Surrogate-model predictions

Calculations on Pt(001)/Al-terminated Nb2AlC(0001) with surrogate r2SCAN+rVV10 (remark: this method has passed no lab check, and failed one on pairs that react) yield an interfacial work of separation of 5.8 J m-2.
Calculations on Pa(110) on ZrW2(110) with surrogate r2SCAN+rVV10 yield an interfacial work of separation of 4.49 J m-2.
Calculations on Zn(0001)/B-terminated ScB2(11−21) with surrogate r2SCAN+rVV10 (remark: this method has passed no lab check, and failed one on pairs that react) yield an interfacial work of separation of 2.52 J m-2.
With surrogate r2SCAN+rVV10, we obtain for W2C(010) on ThIr5(0001) an interfacial work of separation of 5.61 J m-2.
Calculations on Im-3m Cr(110) on I4/mcm Nb5Ge3(110) with surrogate r2SCAN+rVV10 yield an interfacial work of separation of 3.96 J m-2.
Calculations on Fd-3m MgAl2O4(100) on I-42d CaGeN2(001) with surrogate r2SCAN+rVV10 yield an interfacial work of separation of 3.08 J m-2.
Calculations on NiB(010) on Al(111) with surrogate r2SCAN+rVV10 yield an interfacial work of separation of 2.48 J m-2.
Calculations on VN(100) on SrHg(100) with surrogate r2SCAN+rVV10 yield an interfacial work of separation of 1.4 J m-2.
Calculations on TiRu(100) on AgGaTe2(101) with surrogate r2SCAN+rVV10 (remark: this method failed a lab check: work of separation) yield an interfacial work of separation of 2.6 J m-2.
With surrogate r2SCAN+rVV10, we obtain for CoB(001) on K3Sb(0001) (remark: this method failed a lab check: work of separation) an interfacial work of separation of 1.2 J m-2.
With surrogate r2SCAN+rVV10, we obtain for TaTe4(100) on ZrRu(110) an interfacial work of separation of 1.87 J m-2.
Calculations on Ti2AlC(0001) on CoGe(001) with surrogate r2SCAN+rVV10 yield an interfacial work of separation of 4.5 J m-2.
Calculations on Ce(111)/La2O3(0001) with surrogate r2SCAN+rVV10 (remark: this method failed a lab check: a work of adhesion's change between two substrates) yield an interfacial work of separation of 1.28 J m-2.
Calculations on P-3m1 Mg3Nb6O11(0001) on Immm Na2PtO2(011) with surrogate r2SCAN+rVV10 yield an interfacial work of separation of 1.33 J m-2.
Calculations on TiAlN2(001) [rock salt (100)] on FeCo(110) with surrogate r2SCAN+rVV10 yield an interfacial work of separation of 3.02 J m-2.
With surrogate r2SCAN+rVV10, we obtain for Ta3AlC2(0001) on ZrW2(110) an interfacial work of separation of 4.92 J m-2.
With surrogate r2SCAN+rVV10, we obtain for TiIr3(111) on K2Se(111) (remark: this method failed a lab check: work of separation) an interfacial work of separation of 0.84 J m-2.
Calculations on PrCd(110) on MgAl2O4(110) with surrogate r2SCAN+rVV10 (remark: this method failed a lab check: work of separation) yield an interfacial work of separation of 1.65 J m-2.
With surrogate r2SCAN+rVV10, we obtain for LaPb3(100) on SiO2(100) [I-42d] (remark: this method failed a lab check: work of separation) an interfacial work of separation of 1.95 J m-2.
With surrogate r2SCAN+rVV10, we obtain for Y5Si3(10-10) on LiPb(01-12) an interfacial work of separation of 1.76 J m-2.
Calculations on PrH2(110) on TaRu(110) with surrogate r2SCAN+rVV10 yield an interfacial work of separation of 2.48 J m-2.
With surrogate r2SCAN+rVV10, we obtain for Cr2AlC(0001) on RbLuSe2(10-14) (remark: this method failed a lab check: work of separation) an interfacial work of separation of 1.32 J m-2.
With surrogate r2SCAN+rVV10, we obtain for NiMnSb(110) on ScNi2(100) an interfacial work of separation of 3.11 J m-2.
Calculations on Cmcm BaPd(010) on P6/mmm NbAu2(10-10) with surrogate r2SCAN+rVV10 yield an interfacial work of separation of 2.28 J m-2.